Estimated by a model fitted to DFT

At the ML-predicted HSE06 level, a chlorine–tin defect pair (Cl_{O}–Sn_{Zr}) in monoclinic ZrO2 shows an E_bind for neutral pair from neutral constituents (isolated defects minus complex) of 1.14 eV.
According to ML-HSE06, a sulfur–tungsten defect pair (S_{Se}–W_{Zn}) in ZnSe (remark: shallow levels aren't counted) has a (1+/0) donor level below the conduction band of 0.9 eV.
According to ML-HSE06, an iodine–indium defect pair (I_{O}–In_{Al}) in alpha-Al2O3 has an E_bind for I_{O}¹⁻ + In_{Al}⁰ → (I_{O}-In_{Al})¹⁻ (isolated defects minus complex) of 1.43 eV.
According to ML-predicted HSE06, a beryllium–molybdenum defect pair (Be_{Ga}–Mo_{Ga}) in GaN has an E_bind for Be_{Ga}¹⁻ + Mo_{Ga}¹⁺ → (Be_{Ga}-Mo_{Ga})⁰ (isolated defects minus complex) of 0.58 eV.
According to surrogate HSE06, a titanium–tungsten defect pair (Ti_{Ga}–W_{Ga}) in monoclinic Ga2O3 (remark: shallow levels aren't counted) has a (4+/3+) transition level above the valence band of 1.5 eV.
At the ML-estimated r²SCAN level, Ta_{i} migration in rutile TiO2 (P4_2/mnm) (q=+3) shows a migration barrier of 1.73 eV.
According to ML-predicted HSE06, a substitutional carbon atom complexed with a vanadium interstitial in Si has an E_bind for neutral pair from neutral constituents (isolated defects minus complex) of 0.26 eV.
At the ML-predicted HSE06 level, a copper–sodium defect pair (Cu_{i}–Na_{i}) in α-quartz SiO2 (P3_221) (remark: shallow levels aren't counted) shows a (3+/2+) triple donor level above the valence band of 0.91 eV.
At the estimated HSE06 level, Al on Sc's site next to Ti on Sc's site in cubic Sc2O3 (Ia-3) shows an E_bind for Al_{Sc}⁰ + Ti_{Sc}¹⁻ → (Al_{Sc}-Ti_{Sc})¹⁻ (isolated defects minus complex) of 0.13 eV.
According to ML-estimated HSE06, a sulfur–vacancy defect pair (S_{O}–V_{O}) in bixbyite In2O3 (Ia-3) (remark: shallow levels aren't counted) has a (8+/4+) transition level above the valence band of 0.23 eV.
According to ML-predicted HSE06, interstitial vanadium diffusion in bulk 2H-WSe2 (P6_3/mmc) (q=+3) has a migration barrier of 1.35 eV.
At the ML-r²SCAN level, Zn_{i} migration in β-Si3N4 (P6_3/m) (q=+2) shows a migration barrier of 0.07 eV.